In Tm0.54Al0.46HO2 the ML-estimated polycrystalline bulk modulus is 130 gigapascals at room temperature.

Actually the ML-estimated bulk modulus of AgCaF3 is 71 gigapascals.

BaTeH2O5 has an ML-estimated bulk modulus of 42 GPa.

Figure 3. Structure of BaCr2Se7, whose ML-estimated bulk modulus B is 31.2 GPa.